Surrogate-model predictions for materials that may not exist (not calculations):

Within ML-r²SCAN, PbMg2Zr5CN7 in I4mm is found to have a shear modulus of 117 GPa.
Within ML-r²SCAN, La2Zr2TiC4N in C2/m is found to have a shear modulus of 100 GPa.
Within ML-r²SCAN, Fr₂RbIrF₆ in #225 is found to have a shear modulus of 14.3 GPa.
Within ML-r²SCAN, Ba18Mg4Zn2Ir2Rh in P4/nmm is found to have a shear modulus of 8.2 GPa.
Within ML-r²SCAN, HfZr5Ti10O32 in P-1 is found to have a shear modulus of 83 GPa.
LiAl₂GaRe₂Ni₃ in #204 was studied in ML-r²SCAN, where its shear modulus equals 84 GPa.
Ba₄Pd₃ in #12 was studied in ML-r²SCAN, where its shear modulus equals 10.8 GPa.
Within ML-r²SCAN, Sc₆MgIn₅ in #71 is found to have a shear modulus of 36.4 GPa.
Mg₈Ir₂Pd₃Pt₃ in #38 was studied in ML-r²SCAN, where its shear modulus equals 55 GPa.
Ti5SnSb2 in I4/mcm was studied in ML-r²SCAN, where its shear modulus equals 63 GPa.
Ba₂ZnTe₂F₂ in #115 was studied in ML-r²SCAN, where its shear modulus equals 23.0 GPa.
Within ML-r²SCAN, CoPt4 in I4/m is found to have a shear modulus of 83 GPa.